- Rh5Ge3 (010) (Pbam): ML-r2SCAN E_vac − E_F 4.62 eV
- Rh3GaAs2 (Pnma): ML-r2SCAN+rVV10 predicted VBM–CBM gap 0.00 eV